Machine-learning estimates, not calculations

With surrogate HSE06 hybrid DFT, we obtain for a pair made of a palladium atom occupying a carbon lattice site and a potassium atom occupying a carbon lattice site (Pd<sub>C</sub>–K<sub>C</sub>) in 4H-SiC in P6<sub>3</sub>mc a binding energy for neutral pair from neutral constituents (> 0 is attractive) of 1.93 eV.
With ML-estimated HSE06 hybrid DFT, we obtain for a pair made of a silicon atom occupying a gallium lattice site and a fluorine atom occupying a phosphorus lattice site (Si<sub>Ga</sub>–F<sub>P</sub>) in zinc-blende GaP a binding energy for neutral pair from neutral constituents (> 0 is attractive) of 1.2 eV.
Calculations on a pair made of a zirconium atom occupying a molybdenum lattice site and a fluorine atom occupying a sulfur lattice site (Zr<sub>Mo</sub>–F<sub>S</sub>) in 2H-MoS<sub>2</sub> in P6<sub>3</sub>/mmc with estimated HSE06 hybrid DFT yield a binding energy for neutral pair from neutral constituents (> 0 is attractive) of 2.12 eV.
With ML-predicted HSE06 hybrid DFT, we obtain for Ge migration by the vacancy mechanism in ZrO2 in P42/nmc (tetragonal, on Zr's site, paired with a vacancy of Zr, charge -4) a migration barrier of 3 eV.
Calculations on a pair made of interstitial chlorine and a gallium atom occupying a magnesium lattice site (Cl<sub>i</sub>–Ga<sub>Mg</sub>) in periclase (MgO) with ML-predicted HSE06 hybrid DFT (remark: shallow levels aren't counted) yield a charge-state transition level (2+/+) referenced to the VBM of 2.66 eV.
Calculations on a pair made of a magnesium atom occupying an aluminum lattice site and a lithium atom occupying an aluminum lattice site (Mg<sub>Al</sub>–Li<sub>Al</sub>) in alpha-Al<sub>2</sub>O<sub>3</sub> in R-3c with ML-predicted HSE06 hybrid DFT yield a binding energy for Li<sub>Al</sub><sup>2-</sup> + Mg<sub>Al</sub><sup>-</sup> ⇌ (Li<sub>Al</sub>–Mg<sub>Al</sub>)<sup>3-</sup> (> 0 is attractive) of -0.99 eV.
Calculations on La on Hf's site next to interstitial Ni in HfO2 in Pca21 with ML-HSE06 hybrid DFT yield a binding energy for La<sub>Hf</sub><sup>-</sup> + Ni<sub>i</sub><sup>2+</sup> ⇌ (La<sub>Hf</sub>–Ni<sub>i</sub>)<sup>+</sup> (> 0 is attractive) of 0.61 eV.
With estimated HSE06 hybrid DFT, we obtain for a pair made of interstitial cobalt and a gallium atom occupying a hafnium lattice site (Co<sub>i</sub>–Ga<sub>Hf</sub>) in monoclinic ZrHfO<sub>4</sub> in Pc (chemically ordered alloy) a binding energy for Ga<sub>Hf</sub><sup>-</sup> + Co<sub>i</sub><sup>0</sup> ⇌ (Ga<sub>Hf</sub>–Co<sub>i</sub>)<sup>-</sup> (> 0 is attractive) of 0.58 eV.
Calculations on interstitial palladium (Pd<sub>i</sub>) diffusion in orthorhombic YF<sub>3</sub> (q=+1) with estimated HSE06 hybrid DFT yield a migration barrier of 1.25 eV.
With ML-estimated HSE06 hybrid DFT, we obtain for a pair made of a substitutional fluorine atom and a substitutional beryllium atom (F<sub>C</sub>–Be<sub>C</sub>) in cubic diamond (C) (remark: shallow levels aren't counted) a charge-state transition level (0/−) referenced to the VBM of 2.12 eV.
With ML-predicted HSE06 hybrid DFT, we obtain for a pair made of a gallium atom occupying a zinc lattice site and an arsenic atom occupying a zinc lattice site (Ga<sub>Zn</sub>–As<sub>Zn</sub>) in wurtzite ZnO in P6<sub>3</sub>mc a binding energy for neutral pair from neutral constituents (> 0 is attractive) of -0.4 eV.
Calculations on a pair made of a silicon atom occupying a selenium lattice site and a copper atom occupying a tungsten lattice site (Si<sub>Se</sub>–Cu<sub>W</sub>) in 2H-WSe<sub>2</sub> with ML-estimated HSE06 hybrid DFT (remark: shallow levels aren't counted) yield a charge-state transition level (−/2−) referenced to the VBM of 0.97 eV.
Calculations on a pair made of interstitial lithium and a sodium atom occupying a gallium lattice site (Li<sub>i</sub>–Na<sub>Ga</sub>) in β-Ga<sub>2</sub>O<sub>3</sub> with surrogate HSE06 hybrid DFT yield a binding energy for neutral pair from neutral constituents (> 0 is attractive) of 3.94 eV.
With ML-predicted HSE06 hybrid DFT, we obtain for a pair made of an yttrium atom occupying a germanium lattice site and a beryllium atom occupying a germanium lattice site (Y<sub>Ge</sub>–Be<sub>Ge</sub>) in quartz-type GeO<sub>2</sub> (remark: shallow levels aren't counted) a charge-state transition level (0/−) under the CBM of 3.11 eV.
Calculations on a pair made of interstitial vanadium and a substitutional tellurium atom in diamond cubic Si in Fd-3m with surrogate HSE06 hybrid DFT (remark: shallow levels aren't counted) yield a charge-state transition level (2+/+) referenced to the VBM of 0.3 eV.
With estimated HSE06 hybrid DFT, we obtain for a pair made of the silicon vacancy and an indium atom occupying a silicon lattice site (V<sub>Si</sub>–In<sub>Si</sub>) in zinc-blende SiGe in F-43m (chemically ordered alloy) a binding energy for In<sub>Si</sub><sup>-</sup> + V<sub>Si</sub><sup>2-</sup> ⇌ (In<sub>Si</sub>–V<sub>Si</sub>)<sup>3-</sup> (> 0 is attractive) of -0.15 eV.
With surrogate HSE06 hybrid DFT, we obtain for a pair made of interstitial chromium and a carbon atom occupying a gallium lattice site (Cr<sub>i</sub>–C<sub>Ga</sub>) in CuAu-I ordered GaInAs<sub>2</sub> in P-4m2 (chemically ordered alloy) a binding energy for E<sub>F</sub> at the CBM (> 0 is attractive) of 0.3 eV.
Calculations on a pair made of a tungsten atom occupying a zinc lattice site and a niobium atom occupying a zinc lattice site (W<sub>Zn</sub>–Nb<sub>Zn</sub>) in zinc-blende ZnSe in F-43m with ML-estimated HSE06 hybrid DFT yield a binding energy for neutral pair from neutral constituents (> 0 is attractive) of 0.4 eV.
Calculations on W migration by the interstitial mechanism in BeO in P63mc (wurtzite, charge +2) with surrogate r2SCAN meta-GGA yield a migration barrier of 2.4 eV.
Calculations on a pair made of a phosphorus atom occupying a nitrogen lattice site and a barium atom occupying a gallium lattice site (P<sub>N</sub>–Ba<sub>Ga</sub>) in wurtzite GaN in P6<sub>3</sub>mc with ML-predicted HSE06 hybrid DFT yield a binding energy for Ba<sub>Ga</sub><sup>+</sup> + P<sub>N</sub><sup>0</sup> ⇌ (Ba<sub>Ga</sub>–P<sub>N</sub>)<sup>+</sup> (> 0 is attractive) of 0.6 eV.
With ML-estimated r2SCAN meta-GGA, we obtain for interstitial silicon (Si<sub>i</sub>) diffusion in zinc-blende GaSb (q=0) a migration barrier of 0.67 eV.
With ML-predicted HSE06 hybrid DFT, we obtain for a pair made of the tin self-interstitial and a tungsten atom occupying a tin lattice site (Sn<sub>i</sub>–W<sub>Sn</sub>) in tetragonal SnO a binding energy for neutral pair from neutral constituents (> 0 is attractive) of 0.91 eV.
Calculations on Ba migration by the interstitial mechanism in Y3Al5O12 in Ia-3d (garnet, charge +2) with ML-predicted HSE06 hybrid DFT yield a migration barrier of 1.13 eV.
With ML-estimated HSE06 hybrid DFT, we obtain for a pair made of a calcium atom occupying an aluminum lattice site and an arsenic atom occupying a nitrogen lattice site (Ca<sub>Al</sub>–As<sub>N</sub>) in wurtzite AlN in P6<sub>3</sub>mc (remark: shallow levels aren't counted) a charge-state transition level (+/0) referenced to the VBM of 1.6 eV.